Machine-learned estimates follow: all values approximate what the named method would give, and none is a calculation or measurement. Some random noise has been added.

The value we adopt for the estimated r2SCAN relaxed work of separation (cost per unit area of detaching the film, with the impurity on the more favourable face) of the W(110)/bixbyite-type Sc2O3(110) boundary decorated with F at an areal density of 11.7 nm^-2 (remark: not checked against measurements) is 0.80 J/m2.
The short answer is that the estimated r2SCAN relaxed work of separation for TaC(001) (rock salt structure) coated with Sn(100), with S at a coverage of 0.92 ML at the boundary (remark: not checked against measurements) is 0.4 J/m2.
For the Mg(0001)-on-Ti-ended 211 MAX-type Ti2AlN(0001) interface carrying N at 0.75 monolayer coverage (remark: not checked against measurements), estimated r2SCAN gives the film-substrate work of separation (including relaxation, with the impurity remaining on the surface where it is more stable) as about 3.1 J/m².
The table lists the estimated r2SCAN+rVV10 work of separation (relaxed, with the impurity staying on whichever surface gives the lower energy) for Ru(0001)/X2 oxyorthosilicate-type Y2SiO5(-111) with Cr at a coverage of 0.25 ML between film and substrate (remark: this method failed a lab check: a work of adhesion's change between two substrates) as 1.65 J/m2.
With the estimated r2SCAN functional, the relaxed film-substrate work of separation for Ca(001)/WC-ended ζ-Fe2N-type W2C(110) with C impurities at 1.3e15 cm⁻² between film and substrate (remark: not checked against measurements) works out to 1.3 J/m2.
Result for Cu(111) on rutile-type RuO2(110) with 1.1e15 atoms/cm² of C between them (remark: not checked against measurements), estimated r2SCAN level, relaxed film-substrate work of separation: 0.6 J/m2.
For the Pd(001)/YTaO4(010) (M′-fergusonite structure) interface with 3/4 ML of F (remark: not checked against measurements), estimated r2SCAN gives the work of separation (relaxed separated slabs minus the joined interface, per unit area, with the impurity on its preferred side) as about 0.6 J/m2.
The estimated r2SCAN prediction for the relaxed work of separation (impurity left on the energetically preferred surface) of an interface holding 0.71 ML of Si between Tl(0001) and C40-type TaSi2(10-11) (remark: not checked against measurements) is 0.80 J/m2.
Estimated r2SCAN puts the relaxed work of adhesion for an interface holding 1.1e15 atoms/cm² of Cl between Ru(0001) and fluorite-type CaF2(111) (remark: not checked against measurements) at 0.2 J/m².
Method: estimated r2SCAN+rVV10; property: separation energy per unit area (after relaxation, impurity kept on the side that minimizes the energy); structure: a layer of Ag(111) on a substrate of MnP-type NiGe(111) with 7.4e14 atoms/cm² of H sandwiched between them (remark: this method has passed no lab check, and failed one on pairs that react); value: 1.27 J/m².
Q: What is the estimated r2SCAN relaxed interfacial work of separation for the Co(0001)/X1 oxyorthosilicate-type La2SiO5(100) boundary decorated with 9.5 O atoms per square nanometre (remark: not checked against measurements)? A: about 0.5 J/m².
For the relaxed separation work (lower of the values for leaving the impurity on the film or on the substrate) for Ag(001) in contact with Ta-ended ε-TaN-type TaN(0001) across an interface containing P impurities at 1.4e15 cm⁻² (remark: not checked against measurements), the estimated r2SCAN value is about 0.9 J/m2.
Checked the estimated r2SCAN relaxed work of separation (impurity left on the energetically preferred surface) for an interface holding O at an areal density of 4.3 nm^-2 between Pt(111) and spinel-type MgGa2O4(001) (remark: not checked against measurements) and got about 0.32 J/m².
Our estimated r2SCAN estimate of the separation energy per unit area (after relaxation, impurity kept on the side that minimizes the energy) for LiAlO2(100) (γ-LiAlO2 structure) coated with CoAl(110), with H at a coverage of 0.39 ML at the boundary (remark: not checked against measurements) is 0.16 J/m2.
